Estimates for ideal, clean interfaces

Within ML-estimated r²SCAN+rVV10, Pm-3m LaB<sub>6</sub>(111) covered by Cmcm Zr<sub>3</sub>AlN(001) is found to have a work of separation per unit area of 2.24 J m⁻².

Within ML-estimated r²SCAN+rVV10, Fm-3m TaN(100) on P4/mmm TaRu(111) is found to have a work of separation per unit area of 3.6 J m⁻².

Pt(111) on Ta-ended TaB2(0001) (aluminium diboride structure) was studied in ML-estimated r²SCAN+rVV10 (remark: this method has passed no lab check, and failed one on pairs that react), where its interface separation energy equals 6.02 J m⁻².

P6<sub>3</sub>/mmc BN(0001) covered by Cmc2<sub>1</sub> WP<sub>2</sub>(111) was studied in ML-estimated r²SCAN+rVV10 (remark: this method failed a lab check: work of separation), where its work of separation per unit area equals 0.32 J m⁻².

Pnma NiSi(111) covered by P-6m2 WN(0001) was studied in ML-estimated r²SCAN+rVV10, where its work of separation per unit area equals 5.25 J m⁻².

Within ML-estimated r²SCAN+rVV10, P63/mcm Mn5Ge3(10-10) on Fm-3m NaBr(110) (remark: this method failed a lab check: work of separation) is found to have a work of separation per unit area of 0.5 J m⁻².

Within ML-estimated r²SCAN+rVV10, Fm-3m Ni(110) covered by P-6m2 TaN(10-10) is found to have a work of separation per unit area of 2.78 J m⁻².

P-3m1 PdTe<sub>2</sub>(0001) covered by Fddd TiSi<sub>2</sub>(001) was studied in ML-estimated r²SCAN+rVV10, where its work of separation per unit area equals 1.51 J m⁻².

Within ML-estimated r²SCAN+rVV10, Pm-3m HoRh(100) on P-1 HfZrO4(101) [baddeleyite (-101)] (remark: this method failed a lab check: work of separation) is found to have a work of separation per unit area of 2.19 J m⁻².

Pm-3m Ni3Si(111) on P63/mmc Mg(0001) was studied in ML-estimated r²SCAN+rVV10, where its work of separation per unit area equals 2.64 J m⁻².

Within ML-estimated r²SCAN+rVV10, P4/mmm FePt(100) covered by P6/mmm ZrB<sub>2</sub>(11-20) is found to have a work of separation per unit area of 4.68 J m⁻².

Within ML-estimated r²SCAN+rVV10, an Os(0001)/Ga-terminated 211 MAX-type Ti<sub>2</sub>GaC(0001) stack (remark: this method has passed no lab check, and failed one on pairs that react) is found to have an interface separation energy of 4.18 J m⁻².